The reference value for the ML-estimated lattice constant a of niobium tantalum boride (Nb0.13Ta0.87B2) [P6/mmm] is 3.169 Å.